Neural-network predictions for materials that may not exist:

When rhombohedral Be2Si4Ti3 in R-3m, No. 166 is calculated with ML-r2SCAN meta-GGA, the bulk resistivity at room temperature is 18 uOhm cm.
We ran ML-HSE06 hybrid DFT on the (001) surface of ScV4Zn2O11 in P2/m (from the bulk band edges) and found that its valence band maximum below the vacuum level is 6.1 eV.
We ran ML-r2SCAN meta-GGA on the (001) facet of orthorhombic GeNiO3 in Pnma, No. 62 and found that its valence band maximum below the vacuum level is 6.7 eV.
We ran ML-r2SCAN meta-GGA on tetragonal Ce2GdO8Pa in I-4m2, No. 119 and found that its shear modulus is 79 GPa.
We ran ML-r2SCAN+rVV10 on trigonal CdHfMnTe4 in P-31m, No. 162 and found that its heat of formation is -0.6 eV per atom.
When monoclinic AgKSe2 in P2/c, No. 13 is calculated with ML-r2SCAN meta-GGA, the shear modulus is 10 GPa.
When antimonene monolayer supported on CoSi2(110) is calculated with ML-r2SCAN+rVV10, the unrelaxed interfacial cleavage energy is 1.4 J/m^2.
When a-Hf0.6Si0.4O1.22N0.52/Ge is calculated with ML-r2SCAN with hybrid band edges (remark: a learned potential made the glass; this method failed a lab check), the conduction band offset (Hf0.6Si0.4O1.22N0.52 minus Ge) is 2.5 eV.